amorphous zinc tin tungsten oxide (Zn0.45Sn0.35W0.2O1.75)
functional: ML-DFT-r2SCAN
remark: a learned potential made the glass
dielectric constant κ (static): 14.6

a-Si-Se-As-Te (30 at.% Se, 22 at.% As and 9 at.% Te, balance Si)
functional: ML-DFT-r2SCAN
remark: a learned potential made the glass
dielectric constant κ (static): 9.5

a-As-Se-Ge (35 at.% Se and 23 at.% Ge, balance As)
functional: ML-DFT-r2SCAN
remark: a learned potential made the glass
dielectric constant κ (static): 13.1

amorphous Zn97Mo3 oxide
functional: ML-DFT-r2SCAN
remark: a learned potential made the glass
dielectric constant κ (static): 12.8

amorphous Sc51Cr49 oxide
functional: ML-DFT-r2SCAN
remark: a learned potential made the glass
dielectric constant κ (static): 16.7

amorphous aluminum hafnium lanthanum oxide (Al0.71Hf0.19La0.1O1.595)
functional: ML-DFT-r2SCAN
remark: a learned potential made the glass
dielectric constant κ (static): 12.3

amorphous lanthanum hafnium scandium niobium oxide (La0.38Hf0.34Sc0.18Nb0.1O1.77)
functional: ML-DFT-r2SCAN
remark: a learned potential made the glass
dielectric constant κ (static): 22.3

amorphous Al41Sn36Bi23 oxide
functional: ML-DFT-r2SCAN
remark: a learned potential made the glass
dielectric constant κ (static): 14.7

a-S-Ge-Ag (19 at.% Ge and 4 at.% Ag, balance S)
functional: ML-DFT-r2SCAN
remark: a learned potential made the glass
dielectric constant κ (static): 6.75

amorphous tantalum yttrium hafnium oxide (Ta0.59Y0.23Hf0.18O2.18)
functional: ML-DFT-r2SCAN
remark: a learned potential made the glass
dielectric constant κ (static): 18.9

amorphous Si48Ge20Se32
functional: ML-DFT-r2SCAN
remark: a learned potential made the glass
dielectric constant κ (static): 12.7

amorphous P20As10Se52S18
functional: ML-DFT-r2SCAN
remark: a learned potential made the glass
dielectric constant κ (static): 9.4

a-Te-Si-S (27 at.% Si and 18 at.% S, balance Te)
functional: ML-DFT-r2SCAN
remark: a learned potential made the glass
dielectric constant κ (static): 10.2

amorphous In59Sn30Si11 oxide
functional: ML-DFT-r2SCAN
remark: a learned potential made the glass
dielectric constant κ (static): 14.4

amorphous Hf83Te12Ti5 oxide
functional: ML-DFT-r2SCAN
remark: a learned potential made the glass
dielectric constant κ (static): 19.0

amorphous barium boron silicon oxide (Ba0.47B0.29Si0.24O1.385)
functional: ML-DFT-r2SCAN
remark: a learned potential made the glass
dielectric constant κ (static): 10.3

amorphous silicon aluminum titanium tin oxide (Si0.29Al0.28Ti0.27Sn0.16O1.86)
functional: ML-DFT-r2SCAN
remark: a learned potential made the glass
dielectric constant κ (static): 10.0

a-Se-Si-Ge (22 at.% Si and 10 at.% Ge, balance Se)
functional: ML-DFT-r2SCAN
remark: a learned potential made the glass
dielectric constant κ (static): 6.28

amorphous boron silicon zirconium aluminum oxide (B0.58Si0.22Zr0.1Al0.1O1.66)
functional: ML-DFT-r2SCAN
remark: a learned potential made the glass
dielectric constant κ (static): 4.86

a-S-Hf-Ba (25 at.% Hf and 22 at.% Ba, balance S)
functional: ML-DFT-r2SCAN
remark: a learned potential made the glass
dielectric constant κ (static): 15.6

amorphous lanthanum zirconium barium oxide (La0.61Zr0.27Ba0.12O1.575)
functional: ML-DFT-r2SCAN
remark: a learned potential made the glass
dielectric constant κ (static): 23.9

amorphous Sb37Te38S25
functional: ML-DFT-r2SCAN
remark: a learned potential made the glass
dielectric constant κ (static): 38.6

amorphous gallium tin aluminum zinc oxide (Ga0.56Sn0.28Al0.1Zn0.06O1.61)
functional: ML-DFT-r2SCAN
remark: a learned potential made the glass
dielectric constant κ (static): 12.4

amorphous tin zinc germanium oxide (Sn0.49Zn0.35Ge0.16O1.65)
functional: ML-DFT-r2SCAN
remark: a learned potential made the glass
dielectric constant κ (static): 13.6

amorphous C64H36 at 2.156 g/cm³
functional: ML-DFT-r2SCAN
remark: a learned potential made the glass
dielectric constant κ (static): 7.9

amorphous Sb21As36S37Se6
functional: ML-DFT-r2SCAN
remark: a learned potential made the glass
dielectric constant κ (static): 16.3

amorphous 85.7SiO2-6.9P2O5-4.6Y2O3-2.9Al2O3 (mol%)
functional: ML-DFT-r2SCAN
remark: a learned potential made the glass
dielectric constant κ (static): 4.69

a-Ge-Si-Sn-Zr-O (cation ratio Ge:Si:Sn:Zr = 65:18:10:7)
functional: ML-DFT-r2SCAN
remark: a learned potential made the glass
dielectric constant κ (static): 6.60

a-Al-La-Ti-O (cation ratio Al:La:Ti = 88:6:6)
functional: ML-DFT-r2SCAN
remark: a learned potential made the glass
dielectric constant κ (static): 10.4

a-Se-Ga (31 at.% Ga, balance Se)
functional: ML-DFT-r2SCAN
remark: a learned potential made the glass
dielectric constant κ (static): 11.3

amorphous Al85Mo12W3 oxide
functional: ML-DFT-r2SCAN
remark: a learned potential made the glass
dielectric constant κ (static): 9.7

amorphous tantalum magnesium zirconium aluminum oxide (Ta0.31Mg0.26Zr0.23Al0.2O1.795)
functional: ML-DFT-r2SCAN
remark: a learned potential made the glass
dielectric constant κ (static): 16.2